Machine-learning estimates for real and hypothetical materials (not simulated directly)

At the ML-DFT (r2SCAN) level, Ce₃PtAl₃Lu₂ [P6̄2m] shows a predicted E_g^SOC of 0.0 eV.

According to ML-hybrid DFT (HSE06), C₅H₅NO₄S [P2₁2₁2₁] has a predicted E_g^SOC of 5.2 eV.

According to ML-DFT (r2SCAN), TiPt₇O₂₄ [C2/m] has a predicted E_g^SOC of 0.1 eV.

According to ML-HSEsol, LaMg₃Sb₃ [R3̄] has a predicted E_g^SOC of 1.0 eV.

According to ML-hybrid DFT (HSE06), Ti₃H₅N₅O [P2₁/c] has a predicted E_g^SOC of 2.6 eV.

According to ML-DFT (r2SCAN), CaLaAuSn [F-43m] has a predicted E_g^SOC of 0.0 eV.

At the ML-r2SCAN+rVV10 level, KAgHgSe₂ [C2/m] shows a predicted E_g^SOC of 0.3 eV.

At the ML-r2SCAN+rVV10 level, CsSbSi2Se7 [C2] shows a predicted E_g^SOC of 1.1 eV.

At the ML-hybrid DFT (HSE06) level, Mg₂SnSe₄ [I4̄2m] shows a predicted E_g^SOC of 2.7 eV.

At the ML-DFT (r2SCAN) level, La₄Ga₃Sn [R3̄m] shows a predicted E_g^SOC of 0.0 eV.

According to ML-r2SCAN+U, Rb₃PuSe₄ [P2/c] has a predicted E_g^SOC of 0.3 eV.

According to ML-DFT (r2SCAN), SmCu₂Sn₂ [P4/nmm] (remark: 4f levels left out) has a predicted E_g^SOC of 0.0 eV.

According to ML-r2SCAN+rVV10, NaCa₄ScBiSb₃ [P1̄] has a predicted E_g^SOC of 0.9 eV.

At the ML-hybrid DFT (HSE06) level, InTiBr₃ [R3c] shows a predicted E_g^SOC of 2.2 eV.

At the ML-hybrid DFT (HSE06) level, Na₂Sb₂(N₂O₄)F₆ [C2/c] shows a predicted E_g^SOC of 5.0 eV.

At the ML-DFT (r2SCAN) level, Ca₅CrAg₃Au₁₆ [Pca2₁] shows a predicted E_g^SOC of 0.0 eV.

At the ML-DFT (r2SCAN) level, MnOsIr3 [C2/m] shows a predicted E_g^SOC of 0.0 eV.

According to ML-hybrid DFT (HSE06), C₂H₂BF₃IN [C2/m] has a predicted E_g^SOC of 3.7 eV.

At the ML-r2SCAN+rVV10 level, Bi2MoSe4 [C2/m] shows a predicted E_g^SOC of 0.0 eV.

At the ML-hybrid DFT (HSE06) level, Nd₂ReO₅ [P4̄] (remark: 4f levels left out) shows a predicted E_g^SOC of 2.1 eV.

At the ML-hybrid DFT (HSE06) level, C₁₅H₆CaN₇S [Pmn2₁] shows a predicted E_g^SOC of 1.5 eV.

At the ML-DFT (r2SCAN) level, ZrCr2Cu [P4/mmm] shows a predicted E_g^SOC of 0.0 eV.

At the ML-hybrid DFT (HSE06) level, Tl₂CeCl₅ [Cm] shows a predicted E_g^SOC of 3.7 eV.

At the ML-hybrid DFT (HSE06) level, RbAgTiF6 [P312] shows a predicted E_g^SOC of 4.5 eV.

At the ML-hybrid DFT (HSE06) level, Ba₂HgSe₂ [P4₂/mcm] shows a predicted E_g^SOC of 1.5 eV.

According to ML-hybrid DFT (HSE06), LaAuOSe [P2₁] has a predicted E_g^SOC of 2.5 eV.

According to ML-hybrid DFT (HSE06), AcSe₂Br₂ [P1̄] has a predicted E_g^SOC of 1.9 eV.

According to ML-r2SCAN+rVV10, Mn₂Nb₃AuS₁₀ [P3̄m1] has a predicted E_g^SOC of 0.0 eV.

At the ML-hybrid DFT (HSE06) level, Y₂SbP [Im3̄] shows a predicted E_g^SOC of 0.0 eV.

At the ML-hybrid DFT (HSE06) level, Tl3NbO4 [Imm2] shows a predicted E_g^SOC of 3.3 eV.

According to ML-hybrid DFT (HSE06), Sr₃Al₂As₄ [Pnnm] has a predicted E_g^SOC of 1.3 eV.

At the ML-DFT (r2SCAN) level, Ni₅MgLa₆ [Cmmm] shows a predicted E_g^SOC of 0.0 eV.